Formula & Space group & System & Method & Result \\
\hline
(01$\bar{1}$5)-oriented Rh$_9$Y$_4$Ge$_5$ surface & R$\bar{3}$m, no. 166 & - & ML-DFT-r2SCAN & adsorption energy of NH$_3$ calculated with the r²SCAN functional -1.21 eV \\
(110)-oriented Ag$_2$Ti$_3$ surface & I4/mmm, no. 139 & - & ML-DFT-r2SCAN & adsorption energy of CO calculated with the r²SCAN functional -3.34 eV \\
(001)-oriented AuPd$_2$Hf$_2$ surface & Cmcm, no. 63 & - & ML-RPBE & DFT-RPBE OH adsorption energy -1.43 eV \\
Mn5Ni10Te4Se2 & Pmmm & (021) surface & an ML model of the study of adsorption in HSE06 (starting from r2SCAN+rVV10's structures) & H adsorption energy (HSE06) -0.51 eV \\
AlInGa2Ag4S8 & P21212 & (110) surface & an ML model of the study of adsorption in HSE06 (starting from r2SCAN's structures) & ΔE$_{ads}$(H$_2$O) at the HSE06 level -0.87 eV \\
DyFeB4 & Pbam & (211) surface & ML-RPBE & Cl adsorption energy (RPBE) -1.95 eV \\
(01$\bar{1}$2)-oriented TaHf$_3$Sc$_4$As$_8$ surface & R$\bar{3}$m, no. 166 & - & ML-BEEF-vdW, on RPBE's structures & E$_{ads}$(H) from BEEF-vdW -0.01 eV \\
(312)-oriented AlAuNbTi surface & Pmmm, no. 47 & - & ML-RPBE & C adsorption energy (RPBE) 1.15 eV \\
Hf3Si & C2/m & (110) surface & an ML model of the study of adsorption in HSE06 (starting from r2SCAN+rVV10's structures) & ΔE$_{ads}$(CO) at the HSE06 level -3.08 eV \\
(111)-oriented Si$_3$B$_4$ surface & P2/m, no. 10 & - & an ML model of the study of adsorption in HSE06 (starting from r2SCAN's structures) & S adsorption energy (HSE06) -1.56 eV \\
(010)-oriented In$_2$RhMg surface & Aea2, no. 41 & - & ML-DFT-r2SCAN & E$_{ad}$ of Cl using r²SCAN -1.86 eV \\
(211)-oriented Tc$_2$TiPa surface & Fm$\bar{3}$m, no. 225 & - & ML-RPBE & DFT-RPBE OH adsorption energy -1.43 eV \\
(131)-oriented Ta$_5$Ge surface & Cmmm, no. 65 & - & ML-BEEF-vdW, on RPBE's structures & BEEF-vdW adsorption energy of CO -2.46 eV \\
Zn2Cu & I4/mmm & (110) surface & ML-DFT-r2SCAN & adsorption energy of OH calculated with the r²SCAN functional -0.18 eV \\
(120)-oriented Si$_4$SnBi surface & Pmn2$_1$, no. 31 & - & ML-RPBE & O adsorption energy (RPBE) -0.87 eV \\
U3As5Se & Pmmn & (001) surface & ML-DFT-r2SCAN & adsorption energy of NH$_2$ calculated with the r²SCAN functional -0.29 eV \\
(101)-oriented Ti$_4$AsSe$_5$ surface & C2/m, no. 12 & - & ML-RPBE & O adsorption energy (RPBE) -0.20 eV \\
(0001)-oriented As$_2$O$_2$S surface & R$\bar{3}$m, no. 166 & - & ML-RPBE & H adsorption energy (RPBE) 1.12 eV \\
(111)-oriented Be$_2$GaRh surface & Fm$\bar{3}$m, no. 225 & - & ML-RPBE & C adsorption energy (RPBE) 3.28 eV \\
(20$\bar{2}$1)-oriented Au$_3$Ni$_2$Sr surface & P6/mmm, no. 191 & - & ML-RPBE & H adsorption energy (RPBE) -0.43 eV \\
cobalt ditelluride (CoTe$_2$) & P4/mmm, no. 123 & (100) surface plane & ML-DFT-r2SCAN & E$_{ad}$ of F using r²SCAN 0.30 eV \\
Mg7Zr2 & P-3m1 & (11-20) surface & ML-DFT-r2SCAN & E$_{ad}$ of H using r²SCAN -0.75 eV \\
aluminium arsenide (AlAs) & F$\bar{4}$3m, no. 216 & (110) surface plane & ML-BEEF-vdW, on RPBE's structures & BEEF-vdW adsorption energy of CO -0.52 eV \\
(010)-oriented InBa$_5$ surface & Pnma, no. 62 & - & ML-RPBE & N adsorption energy (RPBE) -0.99 eV \\